Estimated by a model fitted to DFT

Tc(0001)/Zr5Te4(110) interface / ML-r²SCAN+rVV10 / work of separation (WoS): 2.2 J/m2
ThN(100)/Zr5Al3C(10-10) interface / ML-r²SCAN+rVV10 / work of separation (WoS): 2 J/m2
Ag2F(01-11)/HoS(100) interface / ML-r²SCAN+rVV10 / work of separation (WoS): 2.2 J/m2
Ba2Bi2O5(10-1)/SrZn2As2(0001) interface / ML-r²SCAN+rVV10 / work of separation (WoS): 0.8 J/m2
P63mc CdS(11-20) on Fm-3m Tl2PtCl6(100) / ML-r²SCAN+rVV10 / work of separation (WoS): 0.3 J/m2